Calculated results with some random noise added

bixbyite diindium trioxide, vacancy–N defect pair (Va_O–N_O); approximate HSE06; pair binding energy (> 0 is attractive) for EF at midgap: 0.29 eV
sapphire (aluminum(III) oxide), Zn–C defect pair (Zn_Al–C_O); approximate HSE06 (remark: C_O–Zn_Al(+5) may not be converged; the host may rearrange around C_O–Zn_Al(+5); C_O(+6) may not be converged); pair binding energy (> 0 is attractive) for C_O⁶⁺ + Zn_Al⁻ -> (C_O–Zn_Al)⁵⁺: 3.47 eV
2H-MoS2 (space group P63/mmc), C on S's site next to Nb on Mo's site; approximate HSE06; pair binding energy (> 0 is attractive) for EF at the CBM: -0.81 eV
wurtzite aluminium nitride (space group P6₃mc), Cr hopping between interstitial positions, neutral charge state; approximate r²SCAN (remark: At the highest saddle the closed shell isn't the lowest electronic state; If the spin changes on the way, to 4 unpaired electrons, the barrier in r2SCAN could be as low as 1.31 eV; If the spin changes on the way, to 4 unpaired electrons, the barrier in HSE06 could be as low as 1.23 eV; If the spin changes on the way, to 2 unpaired electrons, the barrier in r2SCAN in the smaller cell could be as low as 1.58 eV); energy barrier for migration within the (0 0 1) plane: 2.9 eV
wurtzite gallium mononitride (space group P6₃mc), Si–Cd defect pair (Si_Ga–Cd_Ga); approximate HSE06; pair binding energy (> 0 is attractive) for EF at the VBM: 0.21 eV
monoclinic zirconium(IV) oxide, Si–Nb defect pair (Si_Zr–Nb_Zr); approximate HSE06; pair binding energy (> 0 is attractive) for Nb_Zr⁻ + Si_Zr⁰ -> (Nb_Zr–Si_Zr)⁻: 0.19 eV
diamond-cubic germanium (space group Fd3̄m), In–As defect pair (In_Ge–As_Ge); approximate HSE06; pair binding energy (> 0 is attractive) for As_Ge⁺ + In_Ge⁻ -> (As_Ge–In_Ge)⁰: 0.55 eV
β-gallium sesquioxide (space group C2/m), Sn hopping between interstitial positions, 4+ charge state; approximate r²SCAN (remark: r2SCAN's barrier changed by +0.36 eV from the smaller supercell to the larger, so it may not be converged in the cell's size; In r2SCAN a form with the displaced host atom further from the guest, or the host further rearranged, lies up to 0.5 eV below the lowest compact form); migration energy barrier along the [0 0 1] direction: 0.87 eV
zircon-type hafnium(IV) silicate (space group I4₁/amd), Cu hopping between interstitial positions, 2+ charge state, unpaired electrons: 1; approximate HSE06; migration energy barrier along the [0 0 1] direction: 0.05 eV
rutile SnO2 (space group P42/mnm), Ga on Sn's site; approximate HSE06; (0/-) CTL above the VBM: 0.41 eV
fluorite-type calcium difluoride (space group Fm3̄m), Ag hopping between interstitial positions, 1+ charge state; approximate r²SCAN (remark: r2SCAN's barrier changed by -0.33 eV from the smaller supercell to the larger, so it may not be converged in the cell's size); migration energy (Em) for three-dimensional transport: 1.85 eV
InGaZnO4 (space group P2/m), Mg on Zn's site next to interstitial H, an ordered alloy; approximate HSE06; pair binding energy (> 0 is attractive) for neutral pair from neutral constituents: 0.1 eV
C-type scandium sesquioxide, oxygen divacancy (Va_O–Va_O); approximate HSE06; (4+/3+) CTL above the VBM: 3.33 eV
WS2 (space group P63/mmc), Mo migration by the interstitial mechanism, bulk 2H, charge 0; approximate r²SCAN (remark: r2SCAN's barrier changed by -0.24 eV from the smaller supercell to the larger, so it may not be converged in the cell's size; In r2SCAN, at the lowest form or the saddle, the supercell's whole layers have slid past each other by 0.3 Å, which one atom in a real crystal can't cause, so the real barrier may differ); energy barrier for migration within the (0 0 1) plane: 0.05 eV
monoclinic HfZrO₄ (hafnium zirconate) (space group Pc), vacancy–Si defect pair (Va_Hf–Si_Hf), long-range-ordered alloy; approximate HSE06 (remark: the host may rearrange around Si_Hf–v_Hf(0); v_Hf(0) can rearrange into a lower defect; the host may rearrange around v_Hf(0); v_Hf can rearrange into a lower defect); pair binding energy (> 0 is attractive) for neutral pair from neutral constituents: 0.82 eV
orthorhombic Si₂N₂O (disilicon dinitride oxide) (space group Cmc2₁), O–Al defect pair (O_N–Al_Si); approximate HSE06 (remark: the host may rearrange around Al_Si–O_N(-2)); (0/2-) CTL above the VBM: 5.26 eV
monoclinic hafnium(IV) oxide, N–Ca defect pair (N_O–Ca_Hf); approximate HSE06; pair binding energy (> 0 is attractive) for Ca_Hf²⁻ + N_O⁴⁺ -> (Ca_Hf–N_O)²⁺: 2.34 eV
cubic gallium monophosphide, vacancy–Mg defect pair (Va_P–Mg_Ga); approximate HSE06 (remark: v_P can rearrange into a lower defect); pair binding energy (> 0 is attractive) for neutral pair from neutral constituents: 3.06 eV
elemental silicon-I, O–Pt defect pair (Oᵢ–Pt_Si); approximate HSE06; pair binding energy (> 0 is attractive) for neutral pair from neutral constituents: 0.85 eV
2H-tungsten(IV) selenide, Ta–P defect pair (Ta_W–P_Se); approximate HSE06; (0/-) CTL above the VBM: -0.18 eV
4H-carborundum (space group P6₃mc), defect pair of a native C interstitial and a vanadium substitutional on Si; approximate HSE06; pair binding energy (> 0 is attractive) for vanadium_Si⁺ + Cᵢ⁺ -> (vanadium_Si–Cᵢ)²⁺: 1.59 eV
zinc-blende indium monophosphide (space group F4̄3m), diffusion of the Si_In-Va_In complex, 2- charge state; approximate HSE06; migration energy (Em) for three-dimensional transport: 2.73 eV
low quartz (silicon(IV) oxide), As–As defect pair (As_Si–As_Si); approximate HSE06 (remark: the host may rearrange around As_Si–As_Si(0)); (2+/0) CTL above the VBM: 2.16 eV
zircon-type ZrSiO₄ (space group I4₁/amd), Ti hopping between interstitial positions, 4+ charge state; approximate HSE06 (remark: In r2SCAN a form with the displaced host atom further from the guest, or the host further rearranged, lies up to 0.6 eV below the lowest compact form); migration energy barrier along the [0 0 1] direction: 0.24 eV